Surrogate-model predictions

Task: estimate the ML-predicted HSE06 result for the Ba–N complex (Ba_Hf–N_i) in baddeleyite-type hafnium oxide.
Answer: binding energy Eb for Ba_Hf′′ + N_i′′′ → (Ba_Hf-N_i)′′′′′ (positive = bound) -0.73 eV

Task: estimate the ML-HSE06 result for the Nb–Be complex (Nb_In–Be_i) in bixbyite indium oxide (Ia-3, cubic).
Answer: binding energy Eb for EF = Ev + Eg/2 (positive = bound) -1.29 eV

Task: estimate the estimated HSE06 result for the vacancy–O complex (V_Ga–O_i) in gallium nitride (GaN).
Answer: binding energy Eb for EF = Ev + Eg/2 (positive = bound) 2.24 eV

Task: estimate the ML-estimated HSE06 result for the C–Na complex (C_O–Na_Mg) in magnesium oxide (MgO).
Answer: binding energy Eb for n-type limit, EF = Ec (positive = bound) -1.06 eV

Q: What does ML-HSE06 give for Ga on Zr's site next to interstitial Mn in monoclinic ZrO2 (P21/c)?
A: The binding energy Eb for Ga_Zr′ + Mn_i^{•••} → (Ga_Zr-Mn_i)^{••} (positive = bound) is 1.59 eV.

Task: estimate the estimated HSE06 result for the N–Cl complex (N_O–Cl_i) in rutile titanium dioxide (P4_2/mnm, tetragonal).
Answer: binding energy Eb for EF = Ev + Eg/2 (positive = bound) 0.44 eV

Task: estimate the ML-HSE06 result for K on Zn's site next to La on Ga's site in InGaZnO4 (P2/m) (an ordered alloy).
Answer: binding energy Eb for neutral pair from neutral constituents (positive = bound) 0.27 eV

Q: What does estimated HSE06 give for the La–P complex (La_Ge–P_Si) in zinc-blende Si0.5Ge0.5 (ordered mixed crystal)?
A: The binding energy Eb for neutral pair from neutral constituents (positive = bound) is 1.57 eV.

Q: What does surrogate HSE06 give for the F–N complex (F_Te–N_Te) in cadmium telluride (CdTe)?
A: The binding energy Eb for n-type limit, EF = Ec (positive = bound) is 0.35 eV.

Q: What does estimated HSE06 give for the F–Hf complex (F_O–Hf_Sn) in alpha-tin monoxide (P4/nmm, tetragonal)?
A: The binding energy Eb for p-type limit, EF = Ev (positive = bound) is 0 eV.

Task: estimate the ML-HSE06 result for Al on Si's site next to Mn on Si's site in 4H-SiC (P63mc).
Answer: binding energy Eb for neutral pair from neutral constituents (positive = bound) 1.32 eV

Q: What does ML-HSE06 give for the Sn–Y complex (Sn_Ca–Y_Ca) in α-calcium fluoride?
A: The binding energy Eb for Sn_Ca′′ + Y_Ca^{•} → (Sn_Ca-Y_Ca)′ (positive = bound) is 1.23 eV.

Q: What does ML-predicted HSE06 give for the N–Na complex (N_i–Na_i) in 2H-tungsten diselenide?
A: The binding energy Eb for neutral pair from neutral constituents (positive = bound) is 1.35 eV.

Task: estimate the surrogate HSE06 result for the As–vacancy complex (As_B–V_As) in cubic boron arsenide.
Answer: binding energy Eb for As_B^{×} + V_As′ → (As_B-V_As)′ (positive = bound) 2.92 eV

Q: What does surrogate HSE06 give for P on Si's site next to Sn on Si's site in beta-Si3N4 (P63/m)?
A: The binding energy Eb for P_Si′′′ + Sn_Si′′ → (P_Si-Sn_Si)′′′′′ (positive = bound) is -1.33 eV.

Task: estimate the ML-estimated HSE06 result for the Cl–Mo complex (Cl_O–Mo_Ga) in beta-gallium oxide (C2/m, monoclinic).
Answer: binding energy Eb for n-type limit, EF = Ec (positive = bound) 0.02 eV